Estimates from a network trained on simulations for materials that may not exist

crystal  space group  functional  formation enthalpy [eV per atom]
trigonal Ba<sub>3</sub>Mg<sub>2</sub>Te<sub>4</sub>In<sub>2</sub>  No. 164  ML-r2SCAN  -1.30
orthorhombic K<sub>3</sub>NbO<sub>2</sub>S<sub>2</sub>  No. 42  ML-r2SCAN+rVV10  -1.97
cubic Ni<sub>2</sub>TiU  No. 225  ML-r2SCAN  -0.16
triclinic C<sub>16</sub>H<sub>15</sub>BrN<sub>2</sub>S<sub>2</sub>  No. 2  ML-r2SCAN+rVV10  0.00